1. cubic IrAlTe (P213), Te-site F, optimal growth conditions for forming the defect: ML-r2SCAN with HSE06 band edges (remark: further charges may be stable) formation energy with Fermi level in mid gap 3.68 eV
2. monoclinic Ta2MoO6(011) surface (P2/m), from the bulk band edges: ML-DFT (r2SCAN) ionization energy 4.44 eV
3. rhombohedral V3P2 (R-3c): ML-DFT (PBEsol) predicted band gap 0.00 eV
4. orthorhombic Ga4BiSb3(010) surface (Pmn21): ML-DFT (r2SCAN) ionization energy 4.47 eV